Machine-learning estimates, not calculations

According to ML-estimated hybrid DFT (HSE06), vanadium at an interstitial site next to a Sc-on-Hf substitution in ferroelectric orthorhombic HfO2 (remark: shallow levels aren't counted) has a transition level above valence band (-3/-4) of 5.89 eV.
At the ML-predicted HSE06 level, Mo at a site normally held by Ge with Sc at a site normally held by Ge as its nearest neighbour in alpha-quartz GeO2 (P3121) (remark: shallow levels aren't counted) shows a ε(0/-1) referenced to the valence band edge of 3.99 eV.
According to ML-HSE06, a K_Al substitution next to interstitial Cr in theta-Al2O3 (C2/m) (remark: shallow levels aren't counted) has a -1/-2 thermodynamic level (from VBM) of 5.97 eV.
At the ML-predicted HSE06 level, an As atom occupying a Ga site next to As in place of one N atom in wurtzite GaN (P63mc) (remark: shallow levels aren't counted) shows a +2/0 level relative to the VBM of 2.35 eV.
According to ML-HSE06, F substituting for O paired with In substituting for La at nearest-neighbour distance in hexagonal La2O3 (P-3m1) (remark: shallow levels aren't counted) has a thermodynamic charge transition level (+1/-1) from the valence band of 4.49 eV.
According to ML-HSE06, the Al_Si-Ni_C pair in zinc-blende SiC (remark: shallow levels aren't counted) has a ε(-1/-2) above the valence band maximum of 2.2 eV.